The ML-estimated stiffness coefficient C44 of LiCaF3 has a value of 62 GPa.